These calculated values have been blurred a little, so none is exact

1. beta-Ga2O3 (C2/m, #12), pair made of a Be substitutional on Ga and a S substitutional on O: approximate HSE binding energy Eb for neutral defects (positive if bound) 1.38 eV
2. HfZrO4 (Pc), Al on Zr's site next to Ti on Hf's site, an ordered alloy: approximate HSE binding energy Eb for (Al_Zr-Ti_Hf)′′ from Al_Zr′ + Ti_Hf′ (positive if bound) 0.09 eV
3. rutile GeO2, pair made of a Sb substitutional on Ge and H in an interstitial position: approximate HSE binding energy Eb for (Sb_Ge-H_i)•• from Sb_Ge• + H_i• (positive if bound) -0.94 eV
4. 2H-AlN, pair made of a Ge substitutional on Al and a N interstitial: approximate HSE binding energy Eb for (Ge_Al-N_i)′′ from Ge_Al′ + N_i′ (positive if bound) 1.96 eV
5. β-Si3N4 (P63/m), Si on N's site next to interstitial H: approximate HSE binding energy Eb for (Si_N-H_i)•• from Si_N• + H_i• (positive if bound) -0.58 eV
6. c-Si, pair made of a substitutional Se atom and F in an interstitial position: approximate HSE binding energy Eb for Fermi level at the conduction band minimum (positive if bound) 1.08 eV
7. zinc-blende SiGe (F-43m), Sn on Ge's site next to a vacancy of Si, an ordered alloy: approximate HSE (remark: Sn_Ge(0) can rearrange into a lower defect) binding energy Eb for (Sn_Ge-V_Si)′ from Sn_Ge× + V_Si′ (positive if bound) 0.58 eV
8. α-quartz O2Si (P3_221, #154), pair made of a N substitutional on O and a P substitutional on Si: approximate HSE (remark: the host may rearrange around N_O–P_Si(-2)) binding energy Eb for (N_O-P_Si)′′ from N_O′ + P_Si′ (positive if bound) -0.13 eV